# Machine-learning estimates for possibly hypothetical materials

Calculations on a Si vacancy defect in NiSi₆₄ (nickel silicide) [R3̄m] with ML-DD-RSH-CAM (remark: further charges may be stable) yield a transition level above valence band (+1/0) of 0.12 eV.